{"formula": "Ag2CrSi", "sg": "I4/mmm, No. 139", "xc": "ML-DFT-r2SCAN", "mean acoustic wave velocity [km s⁻¹]": 2.46}
{"formula": "C16H10CrO6S", "sg": "Cm", "xc": "ML-DFT-r2SCAN", "mean acoustic wave velocity [km s⁻¹]": 1.86}
{"formula": "Bi6CrGe2S14", "sg": "P1, No. 1", "xc": "ML-DFT-r2SCAN", "mean acoustic wave velocity [km s⁻¹]": 1.96}
{"formula": "Ca3Zn9Ga2", "sg": "Immm, No. 71", "xc": "ML-DFT-r2SCAN", "mean acoustic wave velocity [km s⁻¹]": 2.75}
{"formula": "Pd2Rh3IrPt4", "sg": "P-4m2", "xc": "ML-DFT-r2SCAN", "mean acoustic wave velocity [km s⁻¹]": 2.74}
{"formula": "Ag(NH3)OH", "sg": "P21/c", "xc": "ML-r²SCAN+rVV10", "mean acoustic wave velocity [km s⁻¹]": 1.95}
{"formula": "Hg6AlIr2O12", "sg": "C2/m, No. 12", "xc": "ML-DFT-r2SCAN", "mean acoustic wave velocity [km s⁻¹]": 1.97}
{"formula": "Ga2S", "sg": "R-3m, No. 166", "xc": "ML-r²SCAN+rVV10", "mean acoustic wave velocity [km s⁻¹]": 2.56}
{"formula": "CaZnGeF6", "sg": "P-31c, No. 163", "xc": "ML-r²SCAN+U", "mean acoustic wave velocity [km s⁻¹]": 2.64}
{"formula": "Ti5InRh4", "sg": "P4/mmm, No. 123", "xc": "ML-DFT-r2SCAN", "mean acoustic wave velocity [km s⁻¹]": 3.05}
{"formula": "La6NbV3S2", "sg": "Pca21, No. 29", "xc": "ML-r²SCAN+rVV10", "mean acoustic wave velocity [km s⁻¹]": 2.21}
{"formula": "Ba3Cu4In4", "sg": "Immm, No. 71", "xc": "ML-DFT-r2SCAN", "mean acoustic wave velocity [km s⁻¹]": 1.71}
{"formula": "Hg4Pt5Ga", "sg": "Cm", "xc": "ML-DFT-r2SCAN", "mean acoustic wave velocity [km s⁻¹]": 1.45}
{"formula": "RbGd2Se6", "sg": "Immm, No. 71", "xc": "ML-r²SCAN+rVV10", "mean acoustic wave velocity [km s⁻¹]": 2.14}
{"formula": "Sc4Nb5SiSbRu7", "sg": "P-4m2, No. 115", "xc": "ML-DFT-r2SCAN", "mean acoustic wave velocity [km s⁻¹]": 3.64}
{"formula": "Sc6RhSb2", "sg": "P-62m, No. 189", "xc": "ML-DFT-r2SCAN", "mean acoustic wave velocity [km s⁻¹]": 3.21}